Properties predicted by machine learning for possibly hypothetical materials (not calculations).

Crystal & Symmetry & Case & Theory & E_vac − E_VBM [eV] \\
\hline
LiBi2F7(001) slab & C2/c, #15 & from the bulk band edges & ML-DFT-HSE06 & 8.10 \\
Sr2AgSbO6 & P21/c & (10-1) surface, from the bulk band edges & ML-DFT-r2SCAN & 6.33 \\
Ni2Te2O5Cl2(001) slab & P-4, #81 & from the bulk band edges & ML-DFT-HSE06 & 8.03 \\
PtCSeS2(101) slab & C2/m, #12 & from the bulk band edges & ML-r²SCAN+rVV10 & 5.86 \\
Ag3VTeS3(11-20) slab & R3m, #160 & from the bulk band edges & ML-DFT-HSE06 & 4.97 \\
GaVSe3(101) slab & Pnma, #62 & from the bulk band edges & ML-DFT-r2SCAN & 5.30 \\
Ge4H14CdCl4N2 & P21/c & (010) surface, from the bulk band edges & ML-r²SCAN+rVV10 & 6.32 \\
Cs2Sr(PO3)4(001) slab & P-1, #2 & from the bulk band edges & ML-r²SCAN+U & 6.84 \\